Estimates for ideal, clean interfaces

We ran ML-r2SCAN+rVV10 on a LuIr2(111)/CuTe(001) junction and found that its work of interfacial separation is 1.66 J/m^2. When a PtSi(011)/YGa2(10-11) junction is calculated with ML-r2SCAN+rVV10, the work of interfacial separation is 2.1 J/m^2.